Surrogate-model predictions

InP (F-43m), migration of interstitial aluminum, zinc-blende, charge +1 by ML-r2SCAN -> long-range migration barrier 1.25 eV
m-ZrO2, In_Zr-Sc_Zr pair by ML-estimated HSE06 -> binding energy (positive if they attract) (In_Zr(-1) + Sc_Zr(-1) → In_Zr–Sc_Zr(-2)) -0.14 eV
LaAlO3, diffusing Cr interstitials, q = 0, rhombohedral by ML-predicted r2SCAN -> long-range migration barrier 1.46 eV
wurtzite GaN (P63mc), complex of Br at a N site and a Be_i interstitial by ML-estimated HSE06 (remark: shallow levels aren't counted) -> +2/0 transition level relative to the CBM (downward) 0.13 eV
2H-WSe2 (P63/mmc), Ca_W substitutional defect immediately neighbouring Ta occupying one W site by ML-predicted HSE06 -> binding energy (positive if they attract) (Fermi level at the valence band's top) 0.59 eV
m-HfO2, phosphorus substituting for oxygen next to a lithium atom at an interstitial site by ML-predicted HSE06 (remark: shallow levels aren't counted) -> ε(0/-2) − E_V 5.53 eV
α-Al2O3, interstitial Co carrying total charge +2 by estimated HSE06 -> migration energy 3.01 eV
α-quartz SiO2, P_Si-Na_i pair by estimated HSE06 -> binding energy (positive if they attract) (between neutral defects) 3.72 eV
TiO2 (I41/amd), Te hopping via vacancies, anatase, on O's site, paired with a vacancy of O, charge 0 by ML-estimated r2SCAN -> migration energy 2.91 eV
wurtzite AlN (P63mc), Fe on Al's site next to interstitial H by ML-estimated HSE06 (remark: shallow levels aren't counted) -> +1/0 ionization level above the VBM 1.98 eV
α-quartz GeO2 (P3121), one W atom in place of a host Ge atom paired with the Cd-on-Ge substitution at nearest-neighbour distance by ML-predicted HSE06 -> binding energy (positive if they attract) (Cd_Ge(-2) + W_Ge(+2) → Cd_Ge–W_Ge(0)) 3.26 eV
In0.5Ga0.5As, with In and Ga in alternate (001) planes (the real alloy is mostly random), Be on In's site next to interstitial Fe by estimated HSE06 -> binding energy (positive if they attract) (Be_In(-1) + Fe_i(+1) → Be_In–Fe_i(0)) 0.57 eV
YOF, 0 state of interstitial S atoms, rhombohedral by estimated r2SCAN -> kinetic barrier to long-range diffusion 1.14 eV
zinc-blende GaP (F-43m), Li_Ga-Se_P pair by surrogate HSE06 (remark: shallow levels aren't counted) -> ε(0/-1) above the valence band maximum 0.22 eV
zinc-blende AlAs, 1NN complex of Li substituting for Al with a vacant As site by ML-HSE06 (remark: shallow levels aren't counted) -> thermodynamic +1/-1 level above the valence band 0.88 eV
fluorite CaF2, Lu_Ca-V_Ca pair with charge -1 by ML-r2SCAN -> migration barrier 2.78 eV